ML-DFT (r2SCAN) gives Mo3Tc on amorphous Al2O3 (remark: a learned potential made the glass) an unrelaxed W_sep of 2.33 J m-2. ML-r2SCAN+U gives rhombohedral CeNdAl2O6 in No. 166 an electron effective mass m* of 4.9 m0. ML-DFT (PBEsol) gives rhombohedral MgZrAs2 in No. 166 a bulk modulus of 85 GPa. ML-DFT (r2SCAN) predicts that monoclinic V2Cr6Mn in No. 12 has a ΔEf of 0.03 eV per atom. ML-DFT (r2SCAN) predicts that trigonal Mg3Be2SiOCl4 in No. 156 has a ΔEf of -1.59 eV per atom. ML-DFT (r2SCAN) gives monoclinic Ta3Ti4NbB4 in No. 4 a bulk modulus of 210 GPa. an ML model of a learned potential predicts that amorphous Ti54Si39Mg7 oxide has a ρ_mass of 3.21 g/cm^3. ML-r2SCAN+rVV10 gives tetragonal BaAl2Te4(100) on cubic TiC(100) (remark: this method failed a lab check) a work of separation W_sep of 0.34 J m-2. ML-r2SCAN+rVV10 predicts that 6H SiC(10-10) on R-3c AlF3(11-20) (remark: this method failed a lab check) has a work of separation W_sep of 1.16 J m-2. ML-r2SCAN+U gives cubic Ba6UO8 in No. 225 an electron effective mass m* of 0.74 m0. ML-DFT (r2SCAN) gives Zr3Ti on amorphous SiO2 (remark: a learned potential made the glass) an unrelaxed W_sep of 3.27 J m-2. ML-DFT (PBEsol) gives the (101) surface plane of orthorhombic Hf3GeN4 in No. 57 a work function Φ of 3.49 eV. ML-r2SCAN with HSE06 band edges predicts that N on O's site in Al4SnO4 in Cmc21 (remark: further charges may be stable) has a trap level Et − Ev (+/0) of 0.10 eV. ML-r2SCAN with HSE06 band edges gives interstitial N in AlN in F-43m (in the growth that favours it most) (remark: further charges may be stable) a defect formation energy at mid-gap of 5.90 eV. ML-DFT (r2SCAN) gives the (20-1) surface plane of monoclinic ordered Ti2.5Zr0.5N2 in No. 12 an E_ads(F) from r2SCAN of -3.01 eV. ML-DFT (r2SCAN) gives hexagonal ScPt5 in No. 191 a predicted band-gap energy of 0.00 eV.